Rough figures, taken from calculations and perturbed at random

wurtzite AlN, C_N-C_N complex | approximate HSE06 (remark: C_N–C_N(+3) may not be converged) | +3/+2 level relative to the VBM 0.82 eV
monoclinic HfO2, one Ta atom in place of a host Hf atom adjacent to Al substituting for Hf | approximate HSE06 | ε(0/-1) above the valence band maximum 4.47 eV